According to ML-r2SCAN+rVV10 with HSE06 band edges, Al on Sn's site in CdSnSbP (Cc) (remark: further charges may be stable) has a (+1/0) level relative to the valence band maximum of 0.01 eV.
According to ML-r2SCAN0, NaVTeO6 (P-31c) (remark: without LO-TO splitting) has a highest optical phonon frequency at Γ of 775 cm^-1.